According to ML-r2SCAN+rVV10 with HSE06 band edges, an Ag(110) (Fm-3m)/BeO(11-20) (P63mc) stack (remark: this method failed a lab check) has a Schottky barrier to the conduction band of 4.66 eV.
At the ML-r2SCAN+rVV10 with HSE06 band edges level, a Nb4AlC3(0001) (P63/mmc)/CaS(100) (Fm-3m) stack (remark: this method failed a lab check) shows a Schottky barrier to the conduction band of 0.21 eV.
At the ML-r2SCAN+rVV10 with HSE06 band edges level, a TiSi(110) (Pnma)/Bi2Se3O10(110) (C2/c) stack (remark: this method failed a lab check) shows a Schottky barrier to the conduction band of 1.29 eV.
At the ML-r2SCAN+rVV10 with HSE06 band edges level, Pm-3m ScPt3(100) on Pmc21 AlInN2(010) [wurtzite (10-10)], fit 4 (remark: this method failed a lab check) shows a Schottky barrier to the conduction band of 0.79 eV.
At the ML-r2SCAN+rVV10 with HSE06 band edges level, a Cu(111) (Fm-3m)/LaInO3(110) (Pnma) stack (remark: this method failed a lab check) shows a Schottky barrier to the conduction band of 1.77 eV.
According to ML-r2SCAN+rVV10 with HSE06 band edges, a LiGa(110) (Fd-3m)/CdS(10-10) (P63mc) stack (remark: this method failed a lab check) has a Schottky barrier to the conduction band of 0.11 eV.
According to ML-r2SCAN+rVV10 with HSE06 band edges, a V3B4(112) (Immm)/Ca4Bi2O(001) (I4/mmm) stack (remark: this method failed a lab check) has a Schottky barrier to the conduction band of 0.64 eV.
At the ML-r2SCAN+rVV10 with HSE06 band edges level, Pnma TiB(001) on Pbcm TlF(100) (remark: this method failed a lab check) shows a Schottky barrier to the conduction band of 0.41 eV.